Machine-learning estimates, not calculations

According to ML-estimated HSE06, Zr replacing a La atom beside Sn replacing a La atom in hexagonal La2O3 [P-3m1] has a fixed-charge binding energy (q = 0) of 0.35 eV.

According to ML-predicted HSE06, a Zn_Mo substitution beside W at a Mo site in bulk 2H-MoS2 has a stabilization energy of the pair in W_Mo(0) + Zn_Mo(0) → W_Mo–Zn_Mo(0) of -0.02 eV.

At the estimated HSE06 level, substitutional Al on the Zn site directly beside P on the Zn sublattice in cubic ZnS shows a complex binding energy, Al_Zn(+1) + P_Zn(-1) → Al_Zn–P_Zn(0) of 0.69 eV.

At the ML-estimated HSE06 level, Y on Si's site next to interstitial H in β-Si3N4 shows a binding energy (positive if they attract) (between neutral defects) of 4.61 eV.